Calculated results with some random noise added

With approximate HSE06, we obtain for the nearest-neighbour pair of the N-on-O substitution and substitutional Al on the Zr site in monoclinic ZrO2 a binding energy (positive if they attract) (Al_Zr(-1) + N_O(+4) → Al_Zr–N_O(+3)) of 2.79 eV.